Formula  Symmetry  System  Method  Remark  Result
CaZnZr2O6  R3  -  ML-r2SCAN  -  bulk elastic modulus 149 GPa
In8Rh5  C2/m  (100) face  ML-r2SCAN+rVV10  -  E_surf 1.24 J m⁻²
CuLi10O16P4  C2  -  ML-HSE06  -  predicted Eg 3.82 eV
La8SSi3Te4  R-3m  -  ML-r2SCAN+rVV10  -  intraband plasma frequency 2.82 eV
Ge4Se14Y5  P1  -  ML-r2SCAN+rVV10  -  predicted Eg 0.28 eV
Sb2Te3(0001)/CaTiO3(010)  -  -  ML-r2SCAN+rVV10  this method failed a lab check  work of separation 0.37 J m⁻²
AlTa3Ti4  Im-3m  -  ML-r2SCAN  -  bulk elastic modulus 142 GPa
bilayer PbO  -  -  ML-r2SCAN+rVV10  this method failed a lab check  work of separation 0.352 J m⁻²
Nd3Ti  Pm-3m  -  ML-r2SCAN  -  shear modulus μ 19.7 GPa
monolayer MoSSe (S side down) on Y(0001)  -  -  ML-r2SCAN+rVV10 with HSE06 band edges  this method failed a lab check  electron injection barrier 0.57 eV
BaCa2O5Pd  Immm  -  ML-r2SCAN  -  shear modulus μ 67 GPa
melt-quenched amorphous Si0.7Y0.25Al0.05O1.415N0.29  -  -  ML-HSE06  a learned potential made the glass  predicted Eg including tail states 4.85 eV